Surrogate-model predictions

estimated r2SCAN gives interstitial Sn carrying total charge +2 in TiO2 (rutile) a migration barrier of 1.37 eV.

surrogate r2SCAN predicts that interstitially diffusing Fe [0] in ZrO2 (tetragonal) has a migration enthalpy of 1.38 eV.